Surrogate-model predictions

compound; functional; remark; work of separation [J/m²]
RuAl (110) (Pm-3m)/AlGaAs2 (112) (P-4m2) [zincblende (110)] junction; surrogate r2SCAN+rVV10; this method failed a lab check: work of separation; 2.18
MnAl (001) (P4/mmm)/LuMg (111) (Pm-3m) junction; surrogate r2SCAN+rVV10; -; 3.01
NiGe (101) (Pnma)/TiRu (100) (Pm-3m) junction; surrogate r2SCAN+rVV10; -; 4.29
Al3Sc (111)/tetragonal zirconia-structured ZrO2 (001) stack; surrogate r2SCAN+rVV10; this method failed a lab check: a work of adhesion's change between two substrates; 1.31
ZrSi2 (001) (Cmcm)/InSbS3 (001) (Pnma) junction; surrogate r2SCAN+rVV10; this method failed a lab check: work of separation; 0.9
Cs (110) (Im-3m)/AlTi4N3 (0001) (P63/mmc) junction; surrogate r2SCAN+rVV10; -; 0.91
ThRh3 (111) (Pm-3m)/Bi2Te3 (0001) (R-3m) junction; surrogate r2SCAN+rVV10; this method failed a lab check: work of separation; 1.8
Im-3m Li(100) on Pm-3m YPd3(110); surrogate r2SCAN+rVV10; -; 2.62
Co (10-11) (P63/mmc)/DyH2 (110) (Fm-3m) junction; surrogate r2SCAN+rVV10; -; 2.24
Sr (111)/SnO (001) stack; surrogate r2SCAN+rVV10; this method failed a lab check: a work of adhesion's change between two substrates; 0.58
HfW2 (111) (Fd-3m)/Na2Te (111) (Fm-3m) junction; surrogate r2SCAN+rVV10; this method failed a lab check: work of separation; 1.34
Au (111) (Fm-3m)/Cu3Ge (001) (Pmmn) junction; surrogate r2SCAN+rVV10; -; 2.38
SiTe2 (01-11) (P-3m1)/Rb2S3 (010) (Cmc21) junction; surrogate r2SCAN+rVV10; this method failed a lab check: work of separation; 0.32
FeNi3 (110) (Pm-3m)/Zr3GeO8 (001) (I-42m) junction; surrogate r2SCAN+rVV10; this method failed a lab check: work of separation; 1.98
Cmcm ScSi(010) on Fm-3m Ni(100); surrogate r2SCAN+rVV10; -; 3.47
CaMg2As2 (0001) (P-3m1)/LaBO3 (101) (Pnma) junction; surrogate r2SCAN+rVV10; -; 0.84
MgAg (110) (Pm-3m)/OsSb2 (110) (Pnnm) junction; surrogate r2SCAN+rVV10; this method failed a lab check: work of separation; 1.59
Fd-3m LaRu2(100) on P4/mmm MnIr(112); surrogate r2SCAN+rVV10; -; 4.2
Fm-3m Yb(111) on I4/mcm W5Si3(110); surrogate r2SCAN+rVV10; -; 2.68
YCo5 (11-21) (P6/mmm)/FeSn (0001) (P6/mmm) junction; surrogate r2SCAN+rVV10; -; 3.36
InBi (102) (P4/nmm)/Fe3Al2Si4 (010) (Cmcm) junction; surrogate r2SCAN+rVV10; -; 1.67
CdP2 (010) (Pna21)/ZnO (10-10) (P63mc) junction; surrogate r2SCAN+rVV10; -; 0.91
CoB (001) (Pnma)/MoB2 (10-14) (R-3m) junction; surrogate r2SCAN+rVV10; -; 4.4
NdCd (110) (Pm-3m)/SrIn2O4 (001) (Pnma) junction; surrogate r2SCAN+rVV10; this method failed a lab check: work of separation; 2.05
HfN (100) (Fm-3m)/Cs (100) (Im-3m) junction; surrogate r2SCAN+rVV10; -; 0.35
PrCd (110) (Pm-3m)/NiB (110) (Cmcm) junction; surrogate r2SCAN+rVV10; -; 3.08
I4/mcm CoSn2(101) on Cmcm CrB(010); surrogate r2SCAN+rVV10; -; 3
TiSi (001) (Pnma)/Er (0001) (P63/mmc) junction; surrogate r2SCAN+rVV10; -; 3.16
Cd(0001) on Ni2Si(101) (Co2Si structure); surrogate r2SCAN+rVV10; this method has passed no lab check, and failed one on pairs that react; 2
Pm-3m TmAu(110) on P-3m1 Co2AlSi2(01-11); surrogate r2SCAN+rVV10; -; 2.79
Ag2GeO3 (001) (P212121)/GaBO3 (10-14) (R-3c) junction; surrogate r2SCAN+rVV10; -; 1.24
NiAl (110)/corundum-structured Al2O3 (11−20) stack; surrogate r2SCAN+rVV10; this method failed a lab check: a work of adhesion's change between two substrates; 1.8